Estimates, from a fitted model

For each compound: ML-estimated coefficient of thermal conductivity [W/m·K]; ML-estimated formation enthalpy [eV per atom]; ML-estimated Debye characteristic temperature [kelvin]; ML-estimated α_L [10⁻⁶/K]; ML-estimated average atomic volume [Å³]
sodium zirconate (Na₂ZrO₃): 4.18, -2.9, 528, 18.1, 12.6
Ag₄ZrO₄: 1.12, -1.3, 207, 11.3, 14.9
BaBi₂O₄: 1.63, -1.8, 184, 17.3, 19.1
Gd₁₀Pd₂.₁Cd₁.₉: 3.37, -0.42, 176, 14.1, 29
Li2Cd2W3O12: 1.85, -2.1, 298, 12.0, 13.0
Ba₂CuSe₃: 0.93, -1.6, 206, 16.3, 29
Sb₂S₅Pb₂: 0.82, -0.39, 188, 16.9, 25
BaSiIn₂Se₆: 0.54, -1.0, 195, 11.2, 28
NdZnPS: 2.34, -1.5, 331, 11.2, 22
W₀.₉₅Mo₀.₀₅B₂ (P6₃/mmc): 50.0, -0.35, 641, 4.3, 8.9
Mn₃Si₂S₆: 2.93, -0.9, 287, 12.4, 19.9
KIn₅S₈: 1.66, -0.9, 229, 14.5, 23
Ba₄GaB₃O₁₀: 1.93, -3.0, 318, 13.6, 14.7
CaFBaBiTe₃: 0.68, -1.7, 180, 19.2, 31
In2GeTe: 2.26, -0.20, 196, 6.8, 32
cobalt(III) chloride (CoCl₃): 1.89, -0.9, 228, 24.2, 21
Yb₃Ga₂: 2.17, -0.51, 185, 18.9, 27
YSiMg: 12.3, -0.65, 417, 12.6, 22
LaNi5Te3: 6.9, -0.56, 253, 15.4, 18.3
Al₀.₄₉In₀.₅₁As: 7.8, -0.44, 299, 5.3, 25
KLiSeO₄: 1.61, -1.7, 312, 31.8, 15.5
SrDyFeZnO₅: 3.19, -2.7, 431, 11.3, 12.4
Nd6Si3NiO16: 2.34, -3.4, 449, 9.3, 12.9
Ca₂Ti₇O₁₆: 2.24, -3.3, 614, 9.7, 11.2
KAg₂I₃: 0.187, -0.76, 102, 33.9, 36
EuNi₂As₅O₁₆: 4.54, -1.7, 415, 6.3, 12.6
HfSi₀.₉Ba₀.₁O₄: 5.6, -3.6, 541, 3.7, 11.6
Mn₂Ge₃: 6.6, -0.11, 386, 17.8, 14.8
Na₃Y₃Fe₂S₈O₃₃: 3.12, -2.1, 425, 11.4, 13.0
HfZrSb: 14.0, -0.78, 237, 9.3, 22
Mo₃C₉Se₂₂: 3.50, 0.24, 141, 22.4, 27
Sn₀.₈Ba₀.₂O₂: 4.69, -2.1, 395, 6.9, 13.4